Machine-learning estimates for possibly hypothetical materials (not simulated directly)

Calculations on BaSb2O4 [C2/m] with ML-r2SCAN+rVV10 yield a mh of 1.89 m0.

Calculations on C₈H₁₈N₂O₉ [P2/c, no. 13] with ML-r2SCAN+rVV10 yield an estimated VBM–CBM gap of 5.15 eV.

Calculations on K₃HFCl [P2₁/c, no. 14] with ML-HSE yield an estimated VBM–CBM gap of 5.21 eV.

With ML-r2SCAN+rVV10 with HSE06 band edges, we obtain for V₅Si₃ (110) [I4/mcm]/Sc₂O₂S (0001) [P6₃/mmc] (remark: this method failed a lab check) an n-type Schottky barrier of 0.74 eV.

Calculations on a dilute Sb solute in Bi [I41/amd] with ML-r²SCAN yield an impurity solution energy relative to its pure element of 0.11 eV.

Calculations on a (100)-oriented surface of SnHgSrTe₄ [I222, no. 23] with ML-r2SCAN+rVV10 yield an E_surf of 0.30 J/m^2.

Calculations on the Nb₂PtS₆ bilayer with ML-r2SCAN+rVV10 (remark: this method failed a lab check) yield a work of adhesion of 0.352 J/m^2.

Calculations on Ge₃₀As₁₀Te₃₉Se₂₁ glass with ML-r2SCAN+D3 (remark: a learned potential made the glass) yield a ΔEf of 0.00 eV atom⁻¹.

With ML-HSE, we obtain for a (10-10)-oriented surface of Mo₂ScTlO₈ [P-3m1, no. 164] (from the bulk band edges) an ionization potential of 9.98 eV.

Calculations on Tm replacing Ca in SnPtCa₂O₆ [P2₁/c, no. 14] (in the growth environment that most promotes this defect) with ML-r2SCAN with HSE06 band edges (remark: further charges may be stable) yield a defect formation energy E^f for a mid-gap Fermi level of 0.46 eV.

With ML-r2SCAN+U, we obtain for Mn₂AsIr₃O₈ [R-3m, no. 166] (remark: without LO-TO splitting) a highest-frequency Γ mode without LO–TO splitting of 658 cm⁻¹.

With ML-r²SCAN, we obtain for Mg2Mn5 [C2/c] a plasma frequency ωp of 1.78 eV.